Output of a DFT surrogate.

Calculations on Hf3ZrSb2P2 (P3m1) with ML-r²SCAN yield a mean sound speed of 3.13 km s⁻¹.

Calculations on ZrSiRhPt (Pmmm) with ML-r²SCAN yield a mean sound speed of 3.11 km s⁻¹.

Calculations on Pd4PtAu4 (I4/mmm) with ML-r²SCAN yield a mean sound speed of 1.87 km s⁻¹.

With ML-r²SCAN, we obtain for LaRh2Zn3 (P6/mmm) a mean sound speed of 2.38 km s⁻¹.

Calculations on La2As2WC2S2 (I4mm) with ML-r²SCAN yield a mean sound speed of 2.95 km s⁻¹.

Calculations on Ti2Co3Zn2 (R-3m) with ML-r²SCAN yield a mean sound speed of 2.86 km s⁻¹.

With ML-r²SCAN, we obtain for Zr3Sc3Al3Ag12Pd14 (P63mc) a mean sound speed of 2.36 km s⁻¹.

Calculations on FeW7Se15S (Cm) with ML-r2SCAN+rVV10 yield a mean sound speed of 2.09 km s⁻¹.

Calculations on Y6As3Te2S (C2/m) with ML-r²SCAN yield a mean sound speed of 3.30 km s⁻¹.

With ML-r²SCAN, we obtain for Ti5AuSi2 (I4/mcm) a mean sound speed of 3.83 km s⁻¹.

With ML-r²SCAN, we obtain for Ba2Sr2Gd2Cu6O13 (Fmm2) a mean sound speed of 3.18 km s⁻¹.

Calculations on GaFeS2Se (P21/m) with ML-r²SCAN yield a mean sound speed of 2.20 km s⁻¹.

Calculations on Sn6BiSe5 (C2/m) with ML-r2SCAN+rVV10 yield a mean sound speed of 1.99 km s⁻¹.

Calculations on TmLiGe2 (Cmcm) with ML-r²SCAN yield a mean sound speed of 2.74 km s⁻¹.

Calculations on Sr2Mg2CuGe4Au (I-4m2) with ML-r²SCAN yield a mean sound speed of 2.85 km s⁻¹.

With ML-r²SCAN, we obtain for Nb6IrBi2 (P-62m) a mean sound speed of 2.36 km s⁻¹.